ML estimates for real and hypothetical materials:

compound; symmetry; method; result
TbIr2Sn2; P4/nmm; ML-r2SCAN; plasma frequency 3.8 eV
Lu2Nb12Pd2W9; P6mm; ML-r2SCAN; plasma frequency 3.1 eV
La2Cr3PdAs4; P-4m2; ML-r2SCAN; plasma frequency 2.4 eV
HfSbSe; C2/m; ML-r2SCAN; plasma frequency 2.6 eV
Sr2FeIr2; Immm; ML-r2SCAN; plasma frequency 3.1 eV
Sr7LaPd3; R3m; ML-r2SCAN+rVV10; plasma frequency 1.8 eV
CaLaIrO6; P-31c; ML-r2SCAN; plasma frequency 1.0 eV
Fe3Ge; Pm-3n; ML-r2SCAN; plasma frequency 4.8 eV
Sc5Rh4In; P4/mmm; ML-r2SCAN; plasma frequency 3.7 eV
Ti2GaN MAX phase; -; ML-r2SCAN; plasma energy in r2SCAN 3.7 eV
Ca4CAs; Pmc21; ML-r2SCAN; plasma frequency 1.5 eV
Sc3InSe4; P2/m; ML-r2SCAN+rVV10; plasma frequency 2.6 eV
Ag3Au3In2; Pmmm; ML-r2SCAN; plasma frequency 7.8 eV
La4Ti2CrB9N4; P3m1; ML-r2SCAN; plasma frequency 2.0 eV
MgAg3Ge2Au6S12; P2/m; ML-r2SCAN+rVV10; plasma frequency 2.0 eV
ThGa; Pnma; ML-r2SCAN; plasma frequency 2.7 eV